At the ML-r²SCAN level, intermetallic Mn2PtAl [Pmn2_1] shows a maximum ρλ over the transport axes of 35 ×10⁻¹⁶ Ω m².
According to ML-r²SCAN+rVV10, nickel aluminum telluride (Ni2AlTe6) [C2/m] has a maximum ρλ over the transport axes of 42 ×10⁻¹⁶ Ω m².
According to ML-r²SCAN, barium nickel silicide (BaNiSi) [Pnma] has a maximum ρλ over the transport axes of 55 ×10⁻¹⁶ Ω m².
According to ML-r²SCAN, Sr4Y6AlAgPt6 [C2/m] has a maximum ρλ over the transport axes of 37 ×10⁻¹⁶ Ω m².
According to ML-r²SCAN, Sc5AsTe5 [C2/m] has a maximum ρλ over the transport axes of 35 ×10⁻¹⁶ Ω m².
According to ML-r²SCAN, niobium titanium antimonide (Nb2TiSb) [P4/mmm] has a maximum ρλ over the transport axes of 16 ×10⁻¹⁶ Ω m².
At the ML-r²SCAN level, intermetallic FeRh5Ga4 [I-4m2] shows a maximum ρλ over the transport axes of 31 ×10⁻¹⁶ Ω m².
According to ML-r²SCAN, intermetallic SrMg3Pd2 [P6/mmm] has a maximum ρλ over the transport axes of 20 ×10⁻¹⁶ Ω m².
According to ML-r²SCAN, intermetallic KTiCd5 [P2_1/m] has a maximum ρλ over the transport axes of 76 ×10⁻¹⁶ Ω m².
According to ML-r²SCAN, intermetallic CaMg2In5 [I4/mmm] has a maximum ρλ over the transport axes of 13 ×10⁻¹⁶ Ω m².
According to ML-r²SCAN, intermetallic VMoLa2 [P6_3/mmc] has a maximum ρλ over the transport axes of 23 ×10⁻¹⁶ Ω m².
According to ML-r²SCAN, intermetallic La6AlAg [I4/mmm] has a maximum ρλ over the transport axes of 40 ×10⁻¹⁶ Ω m².
At the ML-r²SCAN level, intermetallic LiSr3Pd [Pnma] shows a maximum ρλ over the transport axes of 42 ×10⁻¹⁶ Ω m².
At the ML-r²SCAN+rVV10 level, intermetallic HfTi2Zn2Bi [Cmm2] shows a maximum ρλ over the transport axes of 62 ×10⁻¹⁶ Ω m².
At the ML-r²SCAN level, CaGa4SnPd5Ru [Pmn2_1] shows a maximum ρλ over the transport axes of 31 ×10⁻¹⁶ Ω m².
According to ML-r²SCAN, intermetallic TaZr3Rh [P-1] has a maximum ρλ over the transport axes of 20 ×10⁻¹⁶ Ω m².
At the ML-r²SCAN level, Ca2Fe2Al3 [C2/m] shows a maximum ρλ over the transport axes of 45 ×10⁻¹⁶ Ω m².
At the ML-r²SCAN level, Au3Se2 [Fdd2] shows a maximum ρλ over the transport axes of 72 ×10⁻¹⁶ Ω m².
According to ML-r²SCAN, intermetallic Zr2Cr [Pnma] has a maximum ρλ over the transport axes of 37 ×10⁻¹⁶ Ω m².
According to ML-r²SCAN, bismuth sulfide (Bi3S2) [Fdd2] has a maximum ρλ over the transport axes of 107 ×10⁻¹⁶ Ω m².
According to ML-r²SCAN, Ni3PtMg2Al3 [P-62m] has a maximum ρλ over the transport axes of 15 ×10⁻¹⁶ Ω m².
At the ML-r²SCAN level, strontium silver zinc germanide (Sr2AgZn3Ge4) [P-4m2] shows a maximum ρλ over the transport axes of 49 ×10⁻¹⁶ Ω m².
According to ML-r²SCAN, lanthanum scandium silicide (LaScSi) [P4/nmm] has a maximum ρλ over the transport axes of 37 ×10⁻¹⁶ Ω m².
According to ML-r²SCAN, intermetallic Ca8CrAl2 [C2/m] has a maximum ρλ over the transport axes of 63 ×10⁻¹⁶ Ω m².